crystalline Zr3Tl/zirconia gate stack | ML-r2SCAN (remark: a learned potential made the glass; this method failed a lab check) | Φm,eff: 3.60 eV
Co3 Ga1 Ge1 Mo2 (P6_3/mmc) | ML-r2SCAN | predicted E_gap: 0.00 eV
Co2 Dy5 Ru1 (I4/mcm) | ML-r2SCAN | plasma energy ħω_p: 2.02 eV
interface between Zr2Pd and zinc sulfide (110) | ML-r2SCAN | interfacial energy σ: -0.46 J/m²
indium borate (10-11)/lead sulfide (110) | ML-r2SCAN+rVV10 (remark: this method failed a lab check) | ideal work of separation (W_sep): 0.80 J/m²
gallosilicate bromide sodalite (Na4Ga3Si3O12Br) | ML-r2SCAN | high-frequency dielectric constant ε∞: 2.36
Br3 F1 Ho1 Po1 Y1 (Pnma) | ML-r2SCAN+rVV10 | hole effective mass: 0.77 m0
As6 Ca1 Ni10(001) surface (Pnma) | ML-r2SCAN | r²SCAN ΔE_ads(H): -0.58 eV
sodium selenide (111)/hafnium disulfide (0001) | ML-r2SCAN+rVV10 (remark: this method failed a lab check) | ideal work of separation (W_sep): 0.29 J/m²
amorphous La40Al38Ta22 oxide | ML-r2SCAN with HSE06's shift (remark: a learned potential made the glass; this method failed a lab check) | predicted Tauc gap energy ET: 5.32 eV
lanthanum(001) in contact with B-terminated zirconium diboride (0001) | ML-r2SCAN+rVV10 (remark: this method failed a lab check) | separation work: 4.62 J/m²
R-3m KHoS2(10-14) on F-43m InAs(110) | ML-r2SCAN+rVV10 with HSE06 band edges (remark: 4f levels left out) | valence band discontinuity ΔEv (positive if higher in KHoS2): -1.25 eV